Approximate values from a learned model for real and hypothetical materials.

When Fd-3m PrMg2(110) on R-3m RbNdS2(0001), fit 2 is calculated with ML-r²SCAN+rVV10 with HSE06 band edges (remark: this method failed a lab check; 4f levels left out), the electron injection barrier is 2.3 eV.

We ran ML-r²SCAN+rVV10 with HSE06 band edges on Ca4Bi2O(001) (I4/mmm) with a TiRu(110) (Pm-3m) overlayer, lattice match 2 (remark: this method failed a lab check) and found that its electron injection barrier is 0.3 eV.